None of the values below was calculated or measured; each is a machine-learned estimate of what the named method would yield. Some random noise has been added.

The ML-HSE06 functional places the association energy (positive = bound) for neutral defects for a Sn substitutional on Cd neighboring a Sb substitutional on Te in zinc-blende cadmium(II) telluride at 1.6 eV.
For the binding energy (drop in energy from two distant neutral defects to one neutral pair) of a complex of an added B atom on top of the layer and the Na adatom at nearest-neighbour separation in 1L-MoTe2, ML-HSE06 yields 1.3 eV.
System: Vac_{Al}-Fe_{Al} in aluminum nitride; functional: ML-HSE06; binding energy (isolated defects minus complex) for neutral defects: about 1.5 eV.
Density functional theory with ML-HSE06 puts the E$_b$ (neutral defects, > 0 is attractive) for interstitial Fe next to interstitial vanadium in Si2N2O (Cmc21) at 2.3 eV.
With the ML-HSE06 functional, the Eb for neutral defects (isolated defects minus complex) for the complex formed by barium substituting for indium and yttrium substituting for gallium in InGaZnO₄ (P2/m, No. 10, ordered alloy structure) works out to about 0.4 eV.
With ML-HSE06, the binding energy Eb (neutral pair from neutral constituents, > 0 is attractive) for interstitial vanadium complexed with a substitutional La impurity at the Ga site in gallium antimonide-I is about 1.57 eV.
ML-HSE06 | a complex of substitutional Nb on the In site and an interstitial W atom in CuAu-type In0.5Ga0.5As (ordered alloy phase) | association energy (neutral pair from neutral constituents, isolated defects minus complex) | about 1.38 eV
